tetragonal La₄SnPt₂ (I-42d) was studied in ML-r2SCAN+rVV10, where its shear modulus equals 18.5 GPa.
Within ML-r2SCAN+rVV10, ZrS₂ monolayer supported on Cu(110) is found to have a unrelaxed work of separation of 1.32 J/m².
melt-quenched amorphous Bi–C–H (60 at.% Bi, 7 at.% C and 33 at.% H, ρ = 2.000 g/cm³) was studied in ML-r2SCAN+rVV10 (remark: a learned potential made the glass), where its Young's modulus equals 37.4 GPa.
Within ML-r2SCAN+rVV10, monoclinic C₆H₃Ag₂IO₄S (P2₁/c) is found to have a hole mass of 3.01 m_e.